| Crystal | Functional | Remark | Result |
|---|---|---|---|
| CdSe$_{0.875}$S$_{0.125}$–MgTe$_{0.25}$Se$_{0.75}$ heterointerface, strained to In$_{0.875}$Al$_{0.125}$As (001) | ML-HSE06 + spin-orbit coupling | this method failed a lab check | valence band lineup (CdS$_{0.125}$Se$_{0.875}$ measured from MgSe$_{0.75}$Te$_{0.25}$) 0.18 eV |
| Ge$_{0.96875}$Si$_{0.03125}$–Ge$_{0.375}$Si$_{0.625}$ heterointerface, strained to Si$_{0.625}$Ge$_{0.375}$ (001) | ML-HSE06 + spin-orbit coupling | this method failed a lab check | valence band lineup (Si$_{0.03125}$Ge$_{0.96875}$ measured from Si$_{0.625}$Ge$_{0.375}$) 0.62 eV |
| In0.9375Ga0.0625P/MgSe on Zn0.625Cd0.375Se(001) | ML-HSE06 + spin-orbit coupling | this method failed a lab check | valence band lineup (In$_{0.9375}$Ga$_{0.0625}$P measured from MgSe) 1.36 eV |
| AlP0.75Sb0.25/Zn0.6875Cd0.3125S0.4375Se0.5625 on GaAs0.6875P0.3125(110) | ML-HSE06 + spin-orbit coupling | this method failed a lab check | valence band lineup (AlP$_{0.75}$Sb$_{0.25}$ measured from Zn$_{0.6875}$Cd$_{0.3125}$S$_{0.4375}$Se$_{0.5625}$) 0.92 eV |